Rough figures, taken from calculations and perturbed at random.

Note that the approximate HSE transition level below conduction band (0/-2) for phosphorus at the silicon position neighboring boron at the silicon position in α-quartz silica (P3221, No. 154) (remark: the host may rearrange around B_Si–P_Si(-2)) is about 0.7 eV.
Note on the monoclinic ScAl3N4(010) [wurtzite (11-20)]/orthorhombic CsS(011) heterojunction: conduction offset (film less substrate) with approximate r2SCAN+rVV10 with HSE06 band edges is 1.17 eV.
With exchange and correlation described by approximate r²SCAN, the segregation energy per defect for a Ru (11-22) GB whose interstitial sites 1 and 3 are occupied by C and O solutes respectively is about -1.05 eV.
The approximate r²SCAN binding energy (positive if they attract) (Ca_Al(0) + Zn_Al(0) → Ca_Al–Zn_Al(0)) for zinc at the aluminum position neighboring calcium at the aluminum position in w-aluminum nitride is about 0.36 eV.
The transition level above valence band (+3/+2) for zinc at the aluminum position neighboring lanthanum at the aluminum position in alpha-alumina (remark: La_Al–Zn_Al(+3) may not be converged; the host may rearrange around La_Al–Zn_Al(+2); the host may rearrange around La_Al–Zn_Al(+3)), according to approximate PBE0, is about 0.5 eV.
The approximate r2SCAN+rVV10 with HSE06 band edges data give the valence offset (film less substrate) for the cubic K2Se(110)/cubic BP(110) heterojunction as -1.13 eV.
[approximate PBE0] The binding energy (positive if they attract) (La_Ca(-1) + H_i(-1) → La_Ca–H_i(-2)) for a hydrogen interstitial defect neighboring lanthanum at the calcium position in calcium fluoride (Fm-3m, No. 225) (remark: the host may rearrange around La_Ca–H_i(-2); the host may rearrange around La_Ca(-1)) is 0.0 eV.
Modelling an oxygen-site vacancy neighboring scandium at the magnesium position in rocksalt magnesium oxide (remark: at or just beyond a band edge in HSE06) with approximate PBE0, one finds that the transition level below conduction band (0/-1) is 0.78 eV.
Property: transition level above valence band (+3/+1); system: C on O's site next to interstitial H in beta-Ga2O3 (C2/m); approximate PBE0 value: 2.61 eV.
Question: For migration of the sulfur interstitial in zincblende boron nitride (neutral charge state), what is the migration barrier (in all three dimensions) in approximate r²SCAN? Answer: about 4.48 eV.
Approximate r²SCAN binding energy (positive if they attract) (P_Se(0) + v_Se(0) → P_Se–v_Se(0)) for a selenium-site vacancy neighboring phosphorus at the selenium position in 2H-tungsten diselenide: about -0.27 eV.
